Surrogate-model predictions

With estimated r2SCAN+rVV10, we obtain for bcc Nb(110) covered by hexagonal Hf(0001) a work of separation (WoS) of 4.1 J m⁻².

Calculations on trigonal Sm2O2S(0001) covered by tetragonal Ti5Se4(100) with estimated r2SCAN+rVV10 (remark: this method failed a lab check: work of separation) yield a work of separation (WoS) of 0.8 J m⁻².

With estimated r2SCAN+rVV10, we obtain for hexagonal LaGa2(0001) covered by rutile IrO2(100) a work of separation (WoS) of 4.9 J m⁻².

Calculations on orthorhombic CaZrO3(010) covered by rhombohedral BaTiO3(11-20) with estimated r2SCAN+rVV10 yield a work of separation (WoS) of 1.4 J m⁻².

Calculations on trigonal Li2CeP2(10-11) covered by tetragonal TiAlN2(001) [rock salt (100)] with estimated r2SCAN+rVV10 (remark: this method failed a lab check: work of separation) yield a work of separation (WoS) of 1.2 J m⁻².

Calculations on Fm-3m TaN(100) on I41/amd LuPO4(110) with estimated r2SCAN+rVV10 (remark: this method failed a lab check: work of separation) yield a work of separation (WoS) of 1 J m⁻².

Calculations on L12 ScRh3(111) covered by hexagonal Ru(0001) with estimated r2SCAN+rVV10 yield a work of separation (WoS) of 5.3 J m⁻².

With estimated r2SCAN+rVV10, we obtain for orthorhombic PtGeSe(100) covered by rock-salt TbAs(100) (remark: this method failed a lab check: work of separation) a work of separation (WoS) of 1.3 J m⁻².